# Output of a DFT surrogate for real and hypothetical materials

When Si$_{3}$Bi$_{15}$Te$_{2}$ (space group R3c) is calculated with ML-r2SCAN+rVV10, the real part of the dielectric function at 633 nm is -6.4. We ran ML-DFT-r2SCAN on Y$_{10}$Ag$_{5}$Ru$_{3}$Rh$_{2}$ intermetallic (space group P4/mmm) and found that its interband contribution to ε$_{2}$ at 1.25 eV is 19.2.